Estimates for ideal, clean interfaces

Within ML-predicted r²SCAN+rVV10, TmTl(110) [Pm3̄m]/NbRh₃(110) [Pm3̄m] is found to have a work per unit area to separate the interface into two free surfaces of 3.95 J/m².
Sm(0001) [P6₃/mmc]/VB₂(101̄2) [P6/mmm] was studied in ML-predicted r²SCAN+rVV10, where its work per unit area to separate the interface into two free surfaces equals 3.68 J/m².
NbB₂(101̄1) [P6/mmm]/CuAu(101) [P4/mmm] was studied in ML-predicted r²SCAN+rVV10, where its work per unit area to separate the interface into two free surfaces equals 2.53 J/m².
Ti₃AlC(100) [Pm3̄m]/BaHCl(001) [P4/nmm] was studied in ML-predicted r²SCAN+rVV10 (remark: this method failed a lab check: work of separation), where its work per unit area to separate the interface into two free surfaces equals 0.95 J/m².
Within ML-predicted r²SCAN+rVV10, DyH₂(110) [Fm3̄m]/YB₂(101̄0) [P6/mmm] is found to have a work per unit area to separate the interface into two free surfaces of 2.86 J/m².
Within ML-predicted r²SCAN+rVV10, TiAl₃(001) [I4/mmm]/MgTe(112̄0) [P6₃mc] (remark: this method failed a lab check: work of separation) is found to have a work per unit area to separate the interface into two free surfaces of 1.21 J/m².
Within ML-predicted r²SCAN+rVV10, SrHg(111) [Pm3̄m]/In(001) [I4/mmm] is found to have a work per unit area to separate the interface into two free surfaces of 1.53 J/m².
Within ML-predicted r²SCAN+rVV10, Sc(0001) on YAlO3(001) (orthorhombic perovskite structure) (remark: this method failed a lab check: a work of adhesion's change between two substrates) is found to have a reversible work per unit area to separate the interface into two free surfaces of 2.52 J/m².
La(110) [Fm3̄m]/TaN(100) [Fm3̄m] was studied in ML-predicted r²SCAN+rVV10, where its work per unit area to separate the interface into two free surfaces equals 2.35 J/m².
Within ML-predicted r²SCAN+rVV10, CuSe₂(010) [Pnnm]/Ti₃Ge(110) [I4̄] is found to have a work per unit area to separate the interface into two free surfaces of 3.06 J/m².
Within ML-predicted r²SCAN+rVV10, Ta(110) on CoSi2(111) (fluorite structure) (remark: this method has passed no lab check, and failed one on pairs that react) is found to have a reversible work per unit area to separate the interface into two free surfaces of 4.37 J/m².
Within ML-predicted r²SCAN+rVV10, a film of Tl(0001) on lithium niobate-structured LiTaO₃(112̄0) (remark: this method failed a lab check: a work of adhesion's change between two substrates) is found to have a reversible work per unit area to separate the interface into two free surfaces of 0.47 J/m².